Compound & Symmetry & Theory & Result \\
\hline
Sr₂SnPt₄Zn₃ & P4̄m2 & ML-r2SCAN meta-GGA & intraband plasma frequency 4.35 eV \\
Ba₂Mn₄Al₁₁ & Pnma & ML-r2SCAN meta-GGA & intraband plasma frequency 1.70 eV \\
Ti4NBi2 & I4/m & ML-r2SCAN meta-GGA & intraband plasma frequency 2.03 eV \\
HoAgSn & P6₃mc & ML-r2SCAN meta-GGA & intraband plasma frequency 1.98 eV \\
Li2Pd5P3 & Cmc21 & ML-r2SCAN meta-GGA & intraband plasma frequency 2.58 eV \\
Os₄Al₇Ge & P4mm & ML-r2SCAN meta-GGA & intraband plasma frequency 2.66 eV \\
Ag₃Sb₄Te₈ & R3̄m & ML-r²SCAN+rVV10 & intraband plasma frequency 2.91 eV \\
Os3IrAl5Si & P4mm & ML-r2SCAN meta-GGA & intraband plasma frequency 3.82 eV \\
ScFe₁₂ & I4/mmm & ML-r2SCAN meta-GGA & intraband plasma frequency 4.00 eV \\
Ti₁₂Mn₃Nb₁₈Zn₂Ge₅ & Pmmm & ML-r2SCAN meta-GGA & intraband plasma frequency 2.46 eV \\
LiBa₃Bi & Cmcm & ML-r²SCAN, from the Fermi surface & mean intraband plasma frequency 1.42 eV \\
MgCu₂Zn₄ & P3̄1m & ML-r2SCAN meta-GGA & intraband plasma frequency 7.08 eV \\